Estimates for ideal, clean interfaces

Q: What does estimated r²SCAN+rVV10 give for Pm-3m PrCd(100) on P6/mmm HfB2(0001)?
A: The work of separation per unit area is 3.9 J m⁻².

Q: What does estimated r²SCAN+rVV10 give for CoSi(111) (P2<sub>1</sub>3) covered by NiSb(0001) (P6<sub>3</sub>/mmc)?
A: The work of separation per unit area is 3.6 J m⁻².

Q: What does estimated r²SCAN+rVV10 give for I4/mmm K2MgH4(001) on Pnma SrHfO3(001)?
A: The work of separation per unit area is 0.5 J m⁻².

Q: What does estimated r²SCAN+rVV10 give for GeS(001) (Pnma) covered by Ni(111) (Fm-3m) (remark: this method failed a lab check: work of separation)?
A: The work of separation per unit area is 2 J m⁻².

Q: What does estimated r²SCAN+rVV10 give for I41md NbAs(001) on Amm2 SrNb6O16(010) (remark: this method failed a lab check: work of separation)?
A: The work of separation per unit area is 2.9 J m⁻².

Task: estimate the estimated r²SCAN+rVV10 result for I41md NbAs(103) on P4/mmm Ca3BN3(110) (remark: this method failed a lab check: work of separation).
Answer: work of separation per unit area 1.1 J m⁻²

Task: estimate the estimated r²SCAN+rVV10 result for Fm-3m Pb(110) on Pm-3m PrCd(111).
Answer: work of separation per unit area 1.8 J m⁻²

Q: What does estimated r²SCAN+rVV10 give for K<sub>2</sub>PtS<sub>2</sub>(011) (Immm) covered by YCuO<sub>2</sub>(10-10) (P6<sub>3</sub>/mmc)?
A: The work of separation per unit area is 0.6 J m⁻².

Q: What does estimated r²SCAN+rVV10 give for Fm-3m Ag(111) on I4/mmm Ba2ZnN2(001) (remark: this method failed a lab check: work of separation)?
A: The work of separation per unit area is 0.9 J m⁻².

Q: What does estimated r²SCAN+rVV10 give for Pm-3m Sc3InN(110) on Pm-3m NbIr3(110)?
A: The work of separation per unit area is 4 J m⁻².

Q: What does estimated r²SCAN+rVV10 give for NiAl(110) on YAlO3(100) (orthorhombic perovskite structure) (remark: this method failed a lab check: a work of adhesion's change between two substrates)?
A: The interface separation energy is 1.4 J m⁻².

Task: estimate the estimated r²SCAN+rVV10 result for I4/mmm OsAl2(001) on Pnma GaO2H(100).
Answer: work of separation per unit area 1.8 J m⁻²

Q: What does estimated r²SCAN+rVV10 give for VNi<sub>3</sub>(001) (I4/mmm) covered by VP(10-10) (P6<sub>3</sub>/mmc)?
A: The work of separation per unit area is 4.1 J m⁻².

Q: What does estimated r²SCAN+rVV10 give for Pd(001)/Sn-terminated 211 MAX-type Ti<sub>2</sub>SnC(0001) (remark: this method has passed no lab check, and failed one on pairs that react)?
A: The interface separation energy is 3.9 J m⁻².

Task: estimate the estimated r²SCAN+rVV10 result for Yb(111) (Fm-3m) covered by ScNi<sub>2</sub>(100) (Fd-3m).
Answer: work of separation per unit area 2.7 J m⁻²

Task: estimate the estimated r²SCAN+rVV10 result for Be(0001) (P6<sub>3</sub>/mmc) covered by TaN(100) (Fm-3m).
Answer: work of separation per unit area 2.6 J m⁻²

Q: What does estimated r²SCAN+rVV10 give for TaO<sub>2</sub>(100) (P4<sub>2</sub>/mnm) covered by YNi<sub>2</sub>(100) (Fd-3m)?
A: The work of separation per unit area is 2.5 J m⁻².

Q: What does estimated r²SCAN+rVV10 give for Pm-3m LaPb3(100) on P4/nmm Ba2OTe(001) (remark: this method failed a lab check: work of separation)?
A: The work of separation per unit area is 0.8 J m⁻².

Task: estimate the estimated r²SCAN+rVV10 result for Na(110) (Im-3m) covered by CrB(111) (Cmcm).
Answer: work of separation per unit area 1.5 J m⁻²

Task: estimate the estimated r²SCAN+rVV10 result for MnO<sub>2</sub>(110) (P4<sub>2</sub>/mnm) covered by Ta(110) (Im-3m) (remark: this method failed a lab check: work of separation).
Answer: work of separation per unit area 3.8 J m⁻²

Task: estimate the estimated r²SCAN+rVV10 result for TaO<sub>2</sub>(100) (P4<sub>2</sub>/mnm) covered by Bi<sub>2</sub>Ru<sub>2</sub>O<sub>7</sub>(111) (Fd-3m).
Answer: work of separation per unit area 1.9 J m⁻²

Task: estimate the estimated r²SCAN+rVV10 result for YPt<sub>3</sub>(111) (Pm-3m) covered by ScAl<sub>3</sub>(100) (Pm-3m).
Answer: work of separation per unit area 3.7 J m⁻²

Task: estimate the estimated r²SCAN+rVV10 result for Nb<sub>2</sub>C(100) (Pnma) covered by Au(100) (Fm-3m).
Answer: work of separation per unit area 3.4 J m⁻²

Q: What does estimated r²SCAN+rVV10 give for Ga(010)/Pb-terminated tetragonal perovskite-type PbTiO<sub>3</sub>(100) (remark: this method failed a lab check: a work of adhesion's change between two substrates)?
A: The interface separation energy is 0.6 J m⁻².